{"compound": "Sr2Ca3MnRh6", "space_group": "R-3m, #166", "method": "ML-r2SCAN", "DOS(EF) [per eV per atom]": 0.643}
{"compound": "CaIn3Pb2", "space_group": "C2/c, #15", "method": "ML-r²SCAN+rVV10", "DOS(EF) [per eV per atom]": 0.442}
{"compound": "YCo2V8", "space_group": "Pbam, #55", "method": "ML-r2SCAN", "DOS(EF) [per eV per atom]": 0.81}
{"compound": "BaPt4In6", "space_group": "I-42m", "method": "ML-r2SCAN", "DOS(EF) [per eV per atom]": 0.400}
{"compound": "SrRe11", "space_group": "I41/amd, #141", "method": "ML-r2SCAN", "DOS(EF) [per eV per atom]": 0.78}
{"compound": "Y6Th26In2CSe3N28", "space_group": "C2/m", "method": "ML-r2SCAN", "DOS(EF) [per eV per atom]": 0.322}
{"compound": "CoNi6AgSe2S3", "space_group": "R3m, #160", "method": "ML-r2SCAN", "DOS(EF) [per eV per atom]": 0.556}
{"compound": "La4AgMnO", "space_group": "Cmcm, #63", "method": "ML-r2SCAN", "DOS(EF) [per eV per atom]": 0.78}